CaCo4In6 (I-42m) was studied in ML-r2SCAN, where its average sound speed v_avg equals 2.66 km s⁻¹.
BaTh3TiAlS9 (P21/c) was studied in ML-r2SCAN, where its average sound speed v_avg equals 2.54 km s⁻¹.
Within ML-r2SCAN, Ti6CoTe2 (P-62m) is found to have an average sound speed v_avg of 3.62 km s⁻¹.
Within ML-r2SCAN, YMg2Ga2Pt6 (P-3m1) is found to have an average sound speed v_avg of 2.25 km s⁻¹.